{"formula": "orthorhombic Au2Rh", "sg": "Cmcm", "xc": "ML-r2SCAN", "interband ε2 (1 eV)": 51.2}
{"formula": "tetragonal RhSiW", "sg": "P4/nmm", "xc": "ML-r2SCAN", "interband ε2 (1 eV)": 26.3}
{"formula": "monoclinic Pd3Sb4", "sg": "C2/m", "xc": "ML-r2SCAN", "interband ε2 (1 eV)": 45.2}
{"formula": "CaY2Ni4Ga2", "sg": "C2/m", "xc": "ML-r2SCAN", "interband ε2 (1 eV)": 30.1}
{"formula": "hexagonal AlZn", "sg": "P-6m2", "xc": "ML-r2SCAN", "interband ε2 (1 eV)": 61}
{"formula": "monoclinic Ga10Pd5Pt2Rh21Zn", "sg": "Pm", "xc": "ML-r2SCAN", "interband ε2 (1 eV)": 51.9}
{"formula": "BaSc2Pd4Al", "sg": "R-3m", "xc": "ML-r2SCAN", "interband ε2 (1 eV)": 36.6}
{"formula": "Ba2Pd17", "sg": "I4/m", "xc": "ML-r2SCAN", "interband ε2 (1 eV)": 40.6}
{"formula": "tetragonal Hf6Ir16Si7", "sg": "I4/m", "xc": "ML-r2SCAN", "interband ε2 (1 eV)": 28.1}
{"formula": "Y4MgAu3", "sg": "Pmm2", "xc": "ML-r2SCAN", "interband ε2 (1 eV)": 37.4}
{"formula": "orthorhombic LaNb2P3", "sg": "Immm", "xc": "ML-r2SCAN", "interband ε2 (1 eV)": 24.0}
{"formula": "TbIrP", "sg": "Pnma", "xc": "ML-r2SCAN", "interband ε2 (1 eV)": 14.2}
{"formula": "tetragonal Au4Ca2CrRh3", "sg": "P-4m2", "xc": "ML-r2SCAN+rVV10", "interband ε2 (1 eV)": 38.9}
{"formula": "MgNiHg4", "sg": "Cmmm", "xc": "ML-r2SCAN", "interband ε2 (1 eV)": 33.3}
{"formula": "orthorhombic C2NiSc4", "sg": "Cmcm", "xc": "ML-r2SCAN", "interband ε2 (1 eV)": 18.2}
{"formula": "Sb4PPoSe2", "sg": "P2/m", "xc": "ML-r2SCAN", "interband ε2 (1 eV)": 41.1}
{"formula": "Cu6SSn", "sg": "P4/mmm", "xc": "ML-r2SCAN", "interband ε2 (1 eV)": 27.8}
{"formula": "tetragonal Al9Au2Te", "sg": "P4/mmm", "xc": "ML-r2SCAN", "interband ε2 (1 eV)": 53.2}
{"formula": "hexagonal Bi2WYb6", "sg": "P-62m", "xc": "ML-r2SCAN", "interband ε2 (1 eV)": 23.3}
{"formula": "La2Mn3Be9P7", "sg": "Pm", "xc": "ML-r2SCAN", "interband ε2 (1 eV)": 12.6}
{"formula": "tetragonal Al31Ga6Mg32Zr2", "sg": "P4/mmm", "xc": "ML-r2SCAN", "interband ε2 (1 eV)": 76}
{"formula": "tetragonal In3RhSi4Y2", "sg": "P-4m2", "xc": "ML-r2SCAN", "interband ε2 (1 eV)": 39.3}
{"formula": "orthorhombic Al14NbZr", "sg": "Cmmm", "xc": "ML-r2SCAN", "interband ε2 (1 eV)": 67}
{"formula": "rhombohedral Co4Sc3Zn", "sg": "R-3m", "xc": "ML-r2SCAN", "interband ε2 (1 eV)": 29.4}
{"formula": "orthorhombic BaIn4Sr3Y7", "sg": "Pmmm", "xc": "ML-r2SCAN", "interband ε2 (1 eV)": 29.7}
{"formula": "orthorhombic CuInSe2TeZr", "sg": "Cmcm", "xc": "ML-r2SCAN+rVV10", "interband ε2 (1 eV)": 4.35}
{"formula": "Ti3Al3VPd", "sg": "P3m1", "xc": "ML-r2SCAN", "interband ε2 (1 eV)": 39.1}
{"formula": "orthorhombic AlInY14", "sg": "Amm2", "xc": "ML-r2SCAN", "interband ε2 (1 eV)": 37.6}
{"formula": "hexagonal MnSnZr", "sg": "P-62m", "xc": "ML-r2SCAN", "interband ε2 (1 eV)": 30.0}
{"formula": "cubic IrMnNbZn", "sg": "F-43m", "xc": "ML-r2SCAN", "interband ε2 (1 eV)": 33.3}
{"formula": "rhombohedral Al3Cu4Ga", "sg": "R-3m", "xc": "ML-r2SCAN", "interband ε2 (1 eV)": 31.0}
{"formula": "rhombohedral Ti3C2H3", "sg": "R-3m", "xc": "ML-r2SCAN", "interband ε2 (1 eV)": 15.2}